Formula	Space group	Functional	Remark	Result
a-ZrO2/Zr3Nb interface	-	ML-r²SCAN	a learned potential made the glass	W_sep (unrelaxed) 4.1 J/m2
Cu1 Ge2 Ir1 La1 Pd3 Rh2	I-4m2, no. 119	ML-r²SCAN	-	shear elastic modulus 55 GPa
YSi2 (001) (I4_1/amd) on a Ga2O3 (100) (C2/m) substrate	-	ML-r2SCAN+rVV10	this method failed a lab check	ideal work of separation (W_sep) 0.7 J/m2
Fddd TiSi2(111) on P-3m1 BaMg2Sb2(0001)	-	ML-r2SCAN+rVV10 with HSE06 band edges	this method failed a lab check	electron Schottky barrier 0.6 eV
Ge1 Mo1 P2 Se6(0001) surface	R-3, no. 148	an ML model of the study of adsorption in HSE06+D4 (starting from r2SCAN+rVV10's structures)	-	H* adsorption energy ΔE_ads (hybrid DFT, HSE06+D4) 0.7 eV
amorphous Ga0.77Al0.23O1.369N0.087	-	ML-r²SCAN	a learned potential made the glass	predicted electronic band gap taking tail states into account 3.0 eV
SiGe (Ge content 90.625%)/In0.5Al0.3125Ga0.1875P heterojunction, strained to GaAs (001)	-	ML-HSE06 + spin-orbit coupling	this method failed a lab check	CBM of the second layer relative to the first layer 0.2 eV
amorphous Bi32As41Se18S9 (at.%)	-	ML-r2SCAN+rVV10	a learned potential made the glass	material density 6.0 g cm⁻³